Surrogate-model predictions

crystal & theory & remark & work of separation [J/m²] \\
\hline
Y(0001) deposited on Ti-terminated Ti2AlC(0001) & estimated r2SCAN+rVV10 & this method has passed no lab check, and failed one on pairs that react & 3.05 \\
Fddd TiSi2(111) on Cmcm Y3Ge4(001) & estimated r2SCAN+rVV10 & - & 2.02 \\
Ni3Se2(10-11) [R32]/Ta2AlC(0001) [P63/mmc] & estimated r2SCAN+rVV10 & - & 3.28 \\
Li(110) [Im-3m]/CoSi(110) [P213] & estimated r2SCAN+rVV10 & - & 2.28 \\
Mo2N(101) [I41/amd]/TbHg(110) [Pm-3m] & estimated r2SCAN+rVV10 & - & 3.36 \\
Mo(110) [Im-3m]/Pt2Ge3(100) [Pnma] & estimated r2SCAN+rVV10 & - & 3.57 \\
Pm-3m CoAl(110) on R-3m Ba2NF(01-12) & estimated r2SCAN+rVV10 & this method failed a lab check: work of separation & 0.74 \\
Sr2Nb5O9(001) [P4/mmm]/ZnSe(110) [F-43m] & estimated r2SCAN+rVV10 & this method failed a lab check: work of separation & 0.78 \\
Pm-3n Mo3Ga(111) on Fm-3m PtIn2(111) & estimated r2SCAN+rVV10 & - & 2.78 \\
FeAl6(100) [Cmcm]/Ba2Nb5O9(001) [P4/mmm] & estimated r2SCAN+rVV10 & - & 1.54 \\
IrGe(001) [Pnma]/HfGe2(001) [Cmcm] & estimated r2SCAN+rVV10 & - & 2.36 \\
Na3P(0001) [P63/mmc]/Ge2Sb2Te5(0001) [P-3m1] & estimated r2SCAN+rVV10 & - & 0.47 \\